Rough figures, taken from calculations and perturbed at random

According to approximate r2SCAN, La on Ga moving with a neighbouring V_Ga, q = -3 in GaN (wurtzite) has a kinetic barrier to long-range diffusion (within the (0 0 1) plane) of 2.36 eV.

At the approximate HSE06 level, Mg on Hf's site next to W on Hf's site in monoclinic HfO2 (remark: the host may rearrange around Mg_Hf–W_Hf(+2)) shows a complex binding energy, Mg_Hf(0) + W_Hf(+2) → Mg_Hf–W_Hf(+2) of 0.58 eV.

At the approximate HSE06 level, the Ge_Zr-F_i complex in monoclinic ZrO2 (P21/c) (remark: Ge_Zr–F_i can rearrange into a lower defect; F_i can rearrange into a lower defect) shows a defect-pair binding energy for Ge_Zr(-2) + F_i(-1) → Ge_Zr–F_i(-3) of -0.32 eV.

At the approximate HSE06 level, W migration by the interstitial mechanism in Al2O3 (C2/m) (θ-phase, charge +2, unpaired electrons: 2) shows a kinetic barrier to long-range diffusion (along [0 1 0]) of 0.6 eV.

At the approximate DFT (r2SCAN) level, interstitial vanadium diffusion in SiC (#186) (4H, 2+ charge state, unpaired electrons: 3) shows a migration energy for two-dimensional diffusion in the (0 0 1) plane of 3.28 eV.

At the approximate HSE06 level, the 1NN complex of one S atom in place of a host As atom with a single Se atom replacing As in zinc-blende GaAs (remark: the host may rearrange around S_As–Se_As(0)) shows a binding energy of the neutral pair of 0.49 eV.

At the approximate HSE06 level, B at a site normally held by Si directly beside the B_Si substitutional defect in diamond cubic Si (Fd-3m) shows a transition level for 0/-2 relative to the VBM of -0.37 eV.

At the approximate HSE06 level, a nearest-neighbor pair of the gallium vacancy and indium in place of one gallium atom in monoclinic Ga2O3 (remark: In_Ga–v_Ga can rearrange into a lower defect) shows a transition level for -1/-2 relative to the VBM of 1.74 eV.